Learned estimates of DFT results for real and hypothetical materials (not first-principles results):

IrSn on CdTe(001)
functional: ML-r2SCAN with HSE06 band edges
remark: this method failed a lab check
electron barrier: 0.40 eV

Nb3Au on top of AlN(0001)
functional: ML-r2SCAN with HSE06 band edges
remark: this method failed a lab check
electron barrier: 2.49 eV

ScNiSi on top of Si(110)
functional: ML-r2SCAN with HSE06 band edges
remark: this method failed a lab check
electron barrier: 0.34 eV

ScCu on InP(001)
functional: ML-r2SCAN with HSE06 band edges
remark: this method failed a lab check
electron barrier: 0.09 eV

NiB on N-terminated diamond(001)
functional: ML-r2SCAN with HSE06 band edges
remark: this method failed a lab check
electron barrier: 3.29 eV

Ti2Ga on AlN(10-10)
functional: ML-r2SCAN with HSE06 band edges
remark: this method failed a lab check
electron barrier: 2.34 eV

CuS2 on top of Si(111), with segregated B
functional: ML-r2SCAN with HSE06 band edges
remark: this method failed a lab check
electron barrier: 0.51 eV

Ni2B on top of O-terminated diamond(111)
functional: ML-r2SCAN with HSE06 band edges
remark: this method failed a lab check
electron barrier: 3.03 eV

NbGe2 on top of α-Ga2O3(11-20)
functional: ML-r2SCAN with HSE06 band edges
remark: this method failed a lab check
electron barrier: 0.85 eV

Mo3Ga on top of AlGaAs2(001)
functional: ML-r2SCAN with HSE06 band edges
remark: this method failed a lab check
electron barrier: 0.90 eV

HfGe on InAs(001)
functional: ML-r2SCAN with HSE06 band edges
remark: this method failed a lab check
electron barrier: -0.41 eV

TiB2 on top of Si(110)
functional: ML-r2SCAN with HSE06 band edges
remark: this method failed a lab check
electron barrier: 0.46 eV

LaS on top of 3C-SiC(100)
functional: ML-r2SCAN with HSE06 band edges
remark: this method failed a lab check
electron barrier: 0.67 eV

LaZn on top of AlGaN2(000-1)
functional: ML-r2SCAN with HSE06 band edges
remark: this method failed a lab check
electron barrier: 2.16 eV

WN on top of ZnO(0001)
functional: ML-r2SCAN with HSE06 band edges
remark: this method failed a lab check
electron barrier: -0.57 eV

ZrAg on top of AlN(000-1)
functional: ML-r2SCAN with HSE06 band edges
remark: this method failed a lab check
electron barrier: 2.27 eV